* hexagonal Na₂LiMn₃O₁₂ in P6₃cm: ML-r2SCAN ε(0) 8.5
* tetragonal ScSnNbO₆ in P4₂nm: ML-HSE06 ε_inf 4.49